Machine-learning estimates, not calculations

{"compound": "cubic Y2O3", "space_group": "Ia-3", "system": "Al on Y's site next to interstitial Co", "method": "estimated HSE", "binding energy (Al_{Y}^0 + Co_{i}^0 → (Al_{Y}–Co_{i})^0, positive means attraction) [eV]": 0.64}
{"compound": "monoclinic IGZO (InGaZnO4)", "space_group": "P2/m, monoclinic", "system": "substitutional Li on the In site neighboring substitutional Zr on the Ga site, an ordered alloy", "method": "surrogate HSE", "binding energy (Li_{In}^0 + Zr_{Ga}^1+ → (Li_{In}–Zr_{Ga})^1+, positive means attraction) [eV]": 0.26}
{"compound": "4H-silicon carbide", "space_group": "P6_3mc, hexagonal", "system": "substitutional Cl on the C site neighboring an interstitial Fe atom", "method": "ML-estimated HSE", "binding energy (EF at midgap, positive means attraction) [eV]": -0.23}
{"compound": "2H-tungsten disulfide", "system": "substitutional Al on the W site neighboring substitutional La on the W site", "method": "ML-predicted HSE", "binding energy (Al_{W}^1- + La_{W}^0 → (Al_{W}–La_{W})^1-, positive means attraction) [eV]": 1.21}
{"compound": "HfO2", "space_group": "Pca21", "system": "Hf on O's site next to Zr on Hf's site", "method": "ML-predicted HSE", "binding energy (Hf_{O}^1- + Zr_{Hf}^0 → (Hf_{O}–Zr_{Hf})^1-, positive means attraction) [eV]": 0.36}
{"compound": "cubic BAs", "space_group": "F-43m", "system": "F on As's site next to Zr on B's site", "method": "ML-HSE", "binding energy (F_{As}^0 + Zr_{B}^1+ → (F_{As}–Zr_{B})^1+, positive means attraction) [eV]": 1.78}
{"compound": "diamond-cubic germanium", "system": "substitutional Au impurity neighboring an interstitial F atom", "method": "surrogate HSE", "binding energy (neutral defects, positive means attraction) [eV]": 0.71}
{"compound": "anatase (titanium dioxide)", "system": "substitutional Lu on the Ti site neighboring substitutional W on the Ti site", "method": "surrogate HSE", "binding energy (EF at midgap, positive means attraction) [eV]": 0.23}
{"compound": "cuprite (cuprous oxide)", "system": "substitutional Mg on the Cu site neighboring substitutional P on the O site", "method": "surrogate HSE", "binding energy (Mg_{Cu}^1+ + P_{O}^0 → (Mg_{Cu}–P_{O})^1+, positive means attraction) [eV]": 0.44}
{"compound": "CuAu-I ordered In0.5Ga0.5As", "system": "substitutional Mo on the Ga site neighboring substitutional Nb on the Ga site, an ordered alloy", "method": "estimated HSE", "binding energy (Mo_{Ga}^0 + Nb_{Ga}^0 → (Mo_{Ga}–Nb_{Ga})^0, positive means attraction) [eV]": 0.17}
{"compound": "c-silicon", "system": "substitutional In impurity neighboring a substitutional Zn impurity", "method": "estimated HSE", "binding energy (EF at midgap, positive means attraction) [eV]": 0.84}
{"compound": "m-zirconia", "system": "substitutional Mg on the Zr site neighboring substitutional S on the O site", "method": "ML-estimated HSE", "binding energy (Mg_{Zr}^0 + S_{O}^4+ → (Mg_{Zr}–S_{O})^4+, positive means attraction) [eV]": 3.78}